Machine-learning estimates, not calculations

At the ML-estimated r2SCAN+rVV10 level, Pbcn V2C(010) on Pnma PdGe(101) shows an ideal work of separation of 3.27 J/m^2. According to ML-estimated r2SCAN+rVV10, TaP(103) [I4_1md] deposited on Al2O3(01-12) [R-3c] (remark: this method failed a lab check: work of separation) has an ideal work of separation of 0.7 J/m^2. At the ML-estimated r2SCAN+rVV10 level, Zr3AlN(021) [Cmcm] deposited on Ga2Te5(121) [I4/m] (remark: this method failed a lab check: work of separation) shows an ideal work of separation of 2.65 J/m^2. At the ML-estimated r2SCAN+rVV10 level, BaMgF4(010) [Cmc2_1] deposited on Sr2NBr(10-14) [R-3m] shows an ideal work of separation of 0.73 J/m^2. At the ML-estimated r2SCAN+rVV10 level, Pnma LaScO3(001) on C2/m Gd3BiO3(100) shows an ideal work of separation of 1.79 J/m^2. At the ML-estimated r2SCAN+rVV10 level, Pt(111) [Fm-3m] deposited on Y4C5(110) [Pbam] shows an ideal work of separation of 3.57 J/m^2. At the ML-estimated r2SCAN+rVV10 level, ZrTe(10-10) [P-6m2] deposited on Hf3Si2(111) [P4/mbm] shows an ideal work of separation of 1.53 J/m^2. At the ML-estimated r2SCAN+rVV10 level, Ni3Si(111) [Pm-3m] deposited on TaB(001) [Cmcm] shows an ideal work of separation of 4.55 J/m^2. According to ML-estimated r2SCAN+rVV10, TbHg(111) [Pm-3m] deposited on YPtSb(110) [F-43m] (remark: this method failed a lab check: work of separation) has an ideal work of separation of 2.09 J/m^2. At the ML-estimated r2SCAN+rVV10 level, Ru(10-10) [P6_3/mmc] deposited on OsSb2(010) [Pnnm] (remark: this method failed a lab check: work of separation) shows an ideal work of separation of 2.91 J/m^2. According to ML-estimated r2SCAN+rVV10, MnPt(101) [P4/mmm] deposited on CoPt(100) [P4/mmm] has an ideal work of separation of 3.97 J/m^2. At the ML-estimated r2SCAN+rVV10 level, Ag2F(10-10) [P-3m1] deposited on Sb2TeSe2(0001) [R3m] (remark: this method failed a lab check: work of separation) shows an ideal work of separation of 0.61 J/m^2. According to ML-estimated r2SCAN+rVV10, ScPt3(100) [Pm-3m] deposited on Hf(0001) [P6_3/mmc] has an ideal work of separation of 6.02 J/m^2. At the ML-estimated r2SCAN+rVV10 level, Zr5Si3(0001) [P6_3/mcm] deposited on NbAu2(11-20) [P6/mmm] shows an ideal work of separation of 3.56 J/m^2. At the ML-estimated r2SCAN+rVV10 level, TaB(010) [Cmcm] deposited on HfZrO4(001) [P-1] [baddeleyite (001)] (remark: this method failed a lab check: work of separation) shows an ideal work of separation of 2.92 J/m^2. At the ML-estimated r2SCAN+rVV10 level, BaSnO3(100) [Pm-3m] deposited on RbErS2(0001) [R-3m] shows an ideal work of separation of 0.53 J/m^2.